{"compound": "Fr10K5Am5Cl18F12", "space_group": "P3m1", "method": "ML-r2SCAN+rVV10", "volume [Å³ per atom]": 29}
{"compound": "TiMoCu", "space_group": "P4/nmm", "method": "ML-r²SCAN", "volume [Å³ per atom]": 14}
{"compound": "CuGe2SbN", "space_group": "R-3m", "method": "ML-r2SCAN+rVV10", "volume [Å³ per atom]": 18}
{"compound": "LuY2CuO6", "space_group": "P-1", "method": "ML-r²SCAN", "volume [Å³ per atom]": 13}
{"compound": "Ga4GeSb2Te", "space_group": "I-4", "method": "ML-r²SCAN", "volume [Å³ per atom]": 28}
{"compound": "Li3MoN3", "space_group": "R3", "method": "ML-r²SCAN", "volume [Å³ per atom]": 11}
{"compound": "HfTiIr", "space_group": "Imma", "method": "ML-r²SCAN", "volume [Å³ per atom]": 17}
{"compound": "KAg2SiS4", "space_group": "Pbcm", "method": "ML-r²SCAN", "volume [Å³ per atom]": 23}
{"compound": "Rb6CaBr8", "space_group": "R-3", "method": "ML-r2SCAN+rVV10", "volume [Å³ per atom]": 38}
{"compound": "Si(ZrN2)2", "space_group": "P-4n2", "method": "ML-r²SCAN", "volume [Å³ per atom]": 11}
{"compound": "CoRu15Ga16", "space_group": "R-3", "method": "ML-r²SCAN", "volume [Å³ per atom]": 13}
{"compound": "MnPd17S36", "space_group": "P2/m", "method": "ML-r2SCAN+rVV10", "volume [Å³ per atom]": 18}
{"compound": "La2WO6", "space_group": "I4_1/acd", "method": "ML-r²SCAN", "volume [Å³ per atom]": 15}
{"compound": "Fe2HfSe4", "space_group": "C2/m", "method": "ML-r2SCAN+U", "volume [Å³ per atom]": 22}
{"compound": "Pd2Pt3Ir5", "space_group": "C2/m", "method": "ML-r²SCAN", "volume [Å³ per atom]": 15}
{"compound": "TmTa5B12", "space_group": "Pmmm", "method": "ML-r²SCAN", "volume [Å³ per atom]": 9.5}